Read every value below as a machine-learned estimate of what the stated method would give, not as a calculation or measurement. Some random noise has been added.

The estimated r2SCAN result for the energy of segregation (dopant at the optimal interface site minus dopant in the semiconductor) of an interface between Sr and Ge(111) containing Te on the Ge sublattice (remark: an idealized interface) is -2.3 eV.
In this work, the film-substrate work of separation (including relaxation, with the impurity remaining on the surface where it is more stable) for the TiN(001)/rhenium diboride-type ReB2(11-20) boundary decorated with 0.38 ML of F (remark: not checked against measurements) at the estimated r2SCAN level is 0.62 J/m².
In this work, the defect-pair binding energy (all species neutral, positive for attraction) for interstitial Zr paired with an extra Cr atom between lattice sites at nearest-neighbour distance in Ge at the estimated HSE06 level is 1.8 eV.
For the best-site segregation energy for the Co interstitial placed at the Sn-on-SiGe(110) interface (remark: an idealized interface), the estimated r2SCAN value is about -1.3 eV.
Our estimated HSE06 estimate of the attachment energy (one extra neutral interstitial joining a neutral cluster, positive if bound) for a dopant-vacancy complex of composition Ga2V in Ge with a single O interstitial attached is 2.89 eV.
Within estimated r2SCAN, the segregation energy (minimum dopant energy over interface sites minus its energy within the semiconductor) for interstitial Cr at the Si(111) face beneath a layer of Lu3Si5 (remark: an idealized interface) comes to about -1.58 eV.
What does estimated r2SCAN give for the segregation energy (energy change on moving the dopant from inside the semiconductor to its most stable interface site) of an extra Nb atom between lattice sites in the interfacial region of amorphous Y0.9Hf0.1O1.55/SiGe3(001) (remark: an idealized interface; a learned potential made the glass)? -3.71 eV.
We consider Mg(0001) in contact with W-ended CuAl2-type W2B(001) across an interface containing an amount of H equivalent to 0.95 ML (remark: not checked against measurements), for which the estimated r2SCAN work of separation (relaxed separated slabs minus the joined interface, per unit area, with the impurity on its preferred side) is 1.8 J/m².
Applied to a complex of the Pt_i defect and one Ti atom in an interstitial position at nearest-neighbour separation in silicon, estimated HSE06 gives the neutral-pair binding energy (positive when the pair is more stable than its separate neutral parts) as 1.35 eV.
